At the ML-r²SCAN level, La<sub>2</sub>N [R-3m] shows a bulk modulus B<sub>0</sub> of 44.5 GPa. According to ML-r2SCAN with HSE06 band edges, BeTe(001) covered by LaH<sub>2</sub> (remark: this method failed a lab check) has an n-type barrier height of 1.05 eV. According to ML-r²SCAN, Mg2PaPuO8 [Cmmm] (at 300 K) has an isotopically pure κ<sub>ph</sub> of 6.6 W/m-K. According to an ML model of a learned potential, glassy SiMgTiAlO<sub>x</sub> (Si:Mg:Ti:Al = 32:30:28:10) has a ρ of 3.05 g/cm³. According to ML-r2SCAN+rVV10, Ca<sub>6</sub>Mg<sub>2</sub>Cd [P4<sub>2</sub>/mnm] has a bulk modulus B<sub>0</sub> of 24.5 GPa. At the ML-r²SCAN level, LaNi<sub>2</sub>AsN [Cmcm] shows a bare plasma frequency ω<sub>pl</sub> of 3.10 eV. At the ML-r²SCAN level, Fe5Si3 on Si(001), with segregated Ag shows a γ<sub>int</sub> of 1.72 J/m^2. At the ML-HSE06 level, K<sub>2</sub>HgI<sub>4</sub>(1 0 -1) [P2<sub>1</sub>/m] (from the bulk band edges) shows an ionization energy of 5.91 eV. At the ML-r²SCAN level, NaAgGeF6 [P42nm] shows a hole effective mass m<sub>p</sub>* of 10.1 m0. At the ML-HSE06 on a learned potential's paths level, interstitial F (F<sub>i</sub>) diffusion in La<sub>3</sub>Hf<sub>2</sub>O<sub>8</sub>F [C2/c] (ion charge: -1, path: the easiest) shows a migration energy barrier of 0.73 eV. According to ML-r²SCAN, Ir<sub>2</sub>PdSn<sub>2</sub> [P-3m1] has a formation enthalpy of -0.17 eV atom⁻¹. According to ML-RPBE, the (110) surface of RhSe2 [P42/mnm] has a RPBE adsorption energy of Cl of 0.16 eV.